Task: estimate the ML-r²SCAN result for In and Au on each other's sites in intermetallic Sr2Au2In [C2/c, monoclinic] (charge: 0).
Answer: E_f (close antisite pair) 0.56 eV

Task: estimate the ML-r²SCAN result for potassium rhodium arsenide (KRh2As2) [I4/mmm, tetragonal].
Answer: electrical resistivity at 300 K 23.1 micro-ohm cm

Task: estimate the ML model of a dielectric-dependent hybrid + spin-orbit coupling result for Ba0.5Pb0.5TiO3/KTaO3 on KTaO3(001) (remark: this method failed a lab check).
Answer: valence band discontinuity ΔEv (positive if higher in the first layer) 0.93 eV

Task: estimate the ML-HSE06 result for calcium scandium aluminum telluride (Ca2ScAlTe5) [P3_112, trigonal].
Answer: predicted energy gap 1.66 eV

Task: estimate the ML-r²SCAN result for Nb12Ni17 [R3m].
Answer: shear modulus 87 GPa

Task: estimate the ML-r²SCAN+rVV10 result for the Al(001)/KCl(110) interface (remark: this method failed a lab check).
Answer: W_sep 0.29 J/m²

Task: estimate the ML-r²SCAN result for TaZnCu3WAu [P63/mmc] (remark: without LO-TO splitting).
Answer: highest optical phonon frequency at Γ 264 1/cm

Task: estimate the ML-HSE06 + spin-orbit coupling result for the In0.125Al0.1875Ga0.6875Sb/InAs heterojunction on ZnSe(001) (remark: this method failed a lab check).
Answer: valence band discontinuity ΔEv (positive if higher in the first layer) 0.77 eV

Task: estimate the ML-r²SCAN result for intermetallic ScNi4Zn [F-43m, cubic].
Answer: incompressibility 169 GPa

Task: estimate the ML-r²SCAN result for the (14-50) surface of Bi2(SO4)3 [R-3].
Answer: E_vac − E_VBM 7.85 eV

Q: What does ML-r²SCAN give for gold silicide (Au4Si) [C222_1, orthorhombic]?
A: The electrical resistivity at 300 K is 34.0 micro-ohm cm.

Task: estimate the ML-r²SCAN result for a-FeCoB (atomic ratio Fe:Co:B = 31:21:48) (remark: a learned potential made the glass).
Answer: E_form -0.02 eV/atom

Task: estimate the ML-r²SCAN result for AuPb3 on 3C-SiC(001).
Answer: interfacial energy σ 1.66 J/m²

Q: What does ML-HSE06 give for potassium phosphide (KP7) [Pbcm, orthorhombic]?
A: The ε∞ is 6.08.

Task: estimate the ML-r²SCAN+rVV10 with HSE06 band edges result for β-Mo2N(001) on hexagonal AlN(10-10), fit 2 (remark: this method failed a lab check).
Answer: electron barrier height 2.81 eV

Task: estimate the ML-r²SCAN+rVV10 result for CdSeO3·H2O [Pnma, orthorhombic].
Answer: hole eff. mass 3.7 m₀